Formula  Space group  Functional  Remark  Result
GaHTe  #8  ML-r2SCAN+rVV10  -  density-of-states mass of conduction electrons 1.1 m_e
Zn3Ga2S6  R3  ML-r²SCAN  -  vibrational part of the static dielectric constant 3.3
amorphous W28Ti72  -  ML-r²SCAN  a learned potential made the glass  average CN 12
C12H11BrLu4O2  #2  ML-r2SCAN+SOC  -  conduction band spin splitting parameter αc 0.000 eV Å
Na2MgNiF6  R3  ML-r2SCAN+U  -  c-axis hole effective mass 19 m_e
NbAsO5 (niobyl arsenate)  #15  ML-r2SCAN+rVV10  -  K 136 GPa
GaAs/In0.5Ga0.5As0.75Sb0.25 heterostructure, strained to AlAs (001)  -  ML-HSE06+SOC  -  predicted band gap of GaAs 1.3 eV
LuAgTe2  #156  ML-r2SCANh, of the electrons alone, at long wavelengths  -  optical refractive index 2.9
ZnAu2F8  #97  ML-r²SCAN  -  ∂Eg/∂p -28 meV/GPa
Ru(0001)–molybdenum disilicide-structured WSi2(110) interface  -  ML-r2SCAN+rVV10  this method failed a lab check  W_adh (upper limit 2 × metal surface energy) 5 J/m^2
BaCo(SeO3)2  #15  ML-r2SCAN+U shifted to the HSE06 gap  -  optical birefringence (λ → ∞) 0.12
BaSrZn5  #62  ML-r²SCAN  -  intensity reflection coefficient at 633 nm 58 %
Sr2LuIrO6  P21/c  ML-r²SCAN  -  13 component of the elastic stiffness tensor in Voigt notation 113 GPa
BaNbF6  #12  ML-r2SCAN+U  -  ∂Eg/∂p -5 meV/GPa
SrZrF6 (strontium hexafluorozirconate)  #225  ML-r2SCAN, of the electrons alone, at long wavelengths  -  optical birefringence 0.00
In2UO6  #60  ML-r2SCAN+rVV10  -  average speed of sound 2.9 km/s
Na2Al2Ge2Te7Se  #155  ML-HSE  -  optical refractive index 2.6
Sr2Tl5Si2RuAu2  P-6  ML-r²SCAN  -  E 48 GPa
Ba3AlIn6Cu39Au2  #36  ML-r²SCAN  -  L* 84
CeCdSc2N4  #63  ML-r2SCAN+SOC  -  band gap Eg including spin-orbit coupling (r2SCAN) 0.8 eV
Ni6TlAs2  #189  ML-r²SCAN  -  volume-specific absorption cross-section σ_abs/V of a small sphere in H₂O (400–700 nm) 19 μm²/μm³
SmCo3Sb2  #191  ML-r²SCAN  -  minimum principal-axis bare plasma energy ħω_p,min 2.3 eV
Ca3(SeO4)(WO3)2  P21  ML-r²SCAN  -  highest zone-centre LO frequency 951 cm^-1
Rb5OsFe4OF29  #1  ML-HSE  -  predicted energy gap including spin-orbit interaction 2.3 eV